Machine-learning estimates, not calculations

Q: What does ML-r2SCAN+rVV10 give for MAX-phase Ti$_2$AlN(10-10) on orthorhombic Ti$_3$B$_4$(001)?
A: The work of separation is 2.64 J m-2.